Predictions of a model fitted to DFT for known or invented materials.

amorphous Co33Zr19Mg22Cu26
functional: ML-r²SCAN
remark: a learned potential made the glass
mass density: 6.4 g/cc

amorphous germanium-tellurium-sulfur (12 at.% Ge, 58 at.% Te and 30 at.% S)
functional: ML-r2SCAN+rVV10
remark: a learned potential made the glass
mass density: 4.7 g/cc

cobalt-iron-gallium-boron metallic glass (64 at.% Co, 16 at.% Fe, 5 at.% Ga and 15 at.% B)
functional: ML-r²SCAN
remark: a learned potential made the glass
mass density: 8.3 g/cc

a-Al22.7Si19.3O29N29
functional: ML-r2SCAN+rVV10
remark: a learned potential made the glass
mass density: 3.0 g/cc

amorphous Zn54W27Ga19 oxide
functional: ML-r2SCAN+rVV10
remark: a learned potential made the glass
mass density: 5.8 g/cc

a-Si-Zn-Al-O (cation ratio Si:Zn:Al = 59:21:20)
functional: ML-r2SCAN+rVV10
remark: a learned potential made the glass
mass density: 2.8 g/cc

amorphous B5Se95
functional: ML-r2SCAN+rVV10
remark: a learned potential made the glass
mass density: 4.1 g/cc

a-Si-Al-Y-O (cation ratio Si:Al:Y = 46:29:25)
functional: ML-r2SCAN+rVV10
remark: a learned potential made the glass
mass density: 3.3 g/cc

tantalum-zirconium-copper-tungsten metallic glass (33 at.% Ta, 29 at.% Zr, 25 at.% Cu and 13 at.% W)
functional: ML-r²SCAN
remark: a learned potential made the glass
mass density: 11.8 g/cc

amorphous silicon-tellurium-selenium (18 at.% Si, 3 at.% Te and 79 at.% Se)
functional: ML-r2SCAN+rVV10
remark: a learned potential made the glass
mass density: 3.8 g/cc

a-Si32.9La6.7O29N31.4
functional: ML-r2SCAN+rVV10
remark: a learned potential made the glass
mass density: 3.6 g/cc

amorphous Zr59Al41 oxynitride with 33% N
functional: ML-r2SCAN+rVV10
remark: a learned potential made the glass
mass density: 4.7 g/cc

amorphous germanium-silicon-tellurium (66 at.% Ge, 11 at.% Si and 23 at.% Te)
functional: ML-r2SCAN+rVV10
remark: a learned potential made the glass
mass density: 5.1 g/cc

a-(Hf0.65Ti0.22Zr0.06Si0.07)O2
functional: ML-r2SCAN+rVV10
remark: a learned potential made the glass
mass density: 7.6 g/cc

amorphous gallium-tellurium-sulfur (37 at.% Ga, 30 at.% Te and 33 at.% S)
functional: ML-r2SCAN+rVV10
remark: a learned potential made the glass
mass density: 4.5 g/cc

amorphous In-doped SiO2 (22 cation % In)
functional: ML-r2SCAN+rVV10
remark: a learned potential made the glass
mass density: 3.1 g/cc

a-Zn-Ge-W-O (cation ratio Zn:Ge:W = 53:24:23)
functional: ML-r2SCAN+rVV10
remark: a learned potential made the glass
mass density: 5.6 g/cc

amorphous gallium-tellurium-sulfur (23 at.% Ga, 51 at.% Te and 26 at.% S)
functional: ML-r2SCAN+rVV10
remark: a learned potential made the glass
mass density: 4.8 g/cc

nickel-tantalum-niobium metallic glass (66 at.% Ni, 26 at.% Ta and 8 at.% Nb)
functional: ML-r²SCAN
remark: a learned potential made the glass
mass density: 11.9 g/cc

a-Ta-La-O (cation ratio Ta:La = 66:34)
functional: ML-r2SCAN+rVV10
remark: a learned potential made the glass
mass density: 7.4 g/cc

a-W-Mg-B-Si-O (cation ratio W:Mg:B:Si = 66:19:11:4)
functional: ML-r2SCAN+rVV10
remark: a learned potential made the glass
mass density: 5.0 g/cc

a-Hf-Al-Ta-Zr-O (cation ratio Hf:Al:Ta:Zr = 54:20:19:7)
functional: ML-r2SCAN+rVV10
remark: a learned potential made the glass
mass density: 8.0 g/cc

a-Ti-B-La-Zr-O (cation ratio Ti:B:La:Zr = 48:36:11:5)
functional: ML-r2SCAN+rVV10
remark: a learned potential made the glass
mass density: 3.8 g/cc

a-Ti-Ta-La-O (cation ratio Ti:Ta:La = 51:29:20)
functional: ML-r2SCAN+rVV10
remark: a learned potential made the glass
mass density: 5.8 g/cc